Values estimated by a neural network for materials that may not exist (not first-principles results).

crystal  symmetry  functional  shear modulus [GPa]
Cu2ZrSeS2  C2/m  ML-DFT-r2SCAN  23.4
Cu<sub>2</sub>GdBaGe<sub>2</sub>  P-3m1  ML-DFT-r2SCAN  39.8
InCu<sub>5</sub>O<sub>4</sub>  P-3m1  ML-DFT-r2SCAN  15.2
Y<sub>2</sub>Rh<sub>5</sub>Ge<sub>2</sub>Bi  P4/mbm  ML-DFT-r2SCAN  53
Zr2Sc2AlCd  P-3m1  ML-DFT-r2SCAN  44.1
ScVSiC  P-3m1  ML-DFT-r2SCAN  115
Mo<sub>5</sub>CrMn<sub>4</sub>  I-4m2  ML-DFT-r2SCAN  88
InBi<sub>3</sub>S<sub>6</sub>  Cmc2<sub>1</sub>  ML-DFT-r2SCAN  17.6
Bi<sub>3</sub>AlTm<sub>5</sub>SbSe  P-62m  ML-r2SCAN+rVV10  40.7
C<sub>6</sub>H<sub>6</sub>N<sub>4</sub>NiS<sub>2</sub>  P2<sub>1</sub>2<sub>1</sub>2<sub>1</sub>  ML-r2SCAN+rVV10  8.0
Ga<sub>4</sub>Ir<sub>4</sub>Sb  P4/nmm  ML-DFT-r2SCAN  53
Na<sub>2</sub>B<sub>4</sub>O<sub>7</sub>  P-1  ML-DFT-r2SCAN  29.3